Estimated by a model fitted to DFT

When interstitial Nb diffusion in corundum Al$_2$O$_3$ (space group R$\bar{3}$c, No. 167) (q=+5) is calculated with ML-estimated r²SCAN, the migration barrier is 4.72 eV.

We ran ML-HSE on a vacancy of O next to interstitial Li in monoclinic HfO2 (space group P21/c) and found that its association energy (isolated defects minus complex) for (V$_{\mathrm{O}}$–Li$_{\mathrm{i}}$)$^{+}$ from V$_{\mathrm{O}}^{0}$ + Li$_{\mathrm{i}}^{+}$ is 0.69 eV.

When an Al dopant on a Si site paired with the N interstitial in 4H-SiC is calculated with estimated HSE (remark: shallow levels aren't counted), the acceptor ionization energy (0/-) is 1.71 eV.